Estimates from a network trained on simulations for known or invented materials:

According to ML-r2SCAN+rVV10, bilayer CoSe2 (remark: this method failed a lab check) has a separation energy per unit area of 0.692 J/m2.
According to ML-HSE06+SOC, the junction between ZnSeTe (Te content 87.5%) and AlGaSb (Al content 68.75%), coherently strained to (001)-oriented GaAs0.3125Sb0.6875 (remark: this method failed a lab check) has a hole barrier from ZnSe0.125Te0.875 into Al0.6875Ga0.3125Sb of -0.65 eV.
According to ML-r2SCAN+rVV10 with HSE06 band edges, Fd-3m ZnRh2O4(110) on R-3m NaYS2(10-14), fit 2 has a hole barrier from ZnRh2O4 into NaYS2 of -0.03 eV.
According to ML-DD-RSH-CAM, a Se-on-Li antisite (Se_{Li}) in trigonal Cr2Li2Se5Sr (P3) (remark: further charges may be stable) has an E(+1/0) - E_VBM of 0.87 eV.